# Learned estimates of DFT results

ML-r²SCAN+rVV10 gives Fm-3m Ag(111) on P63mc BeO(10-10) (remark: this method failed a lab check) a work of separation per unit area of 0.61 J/m².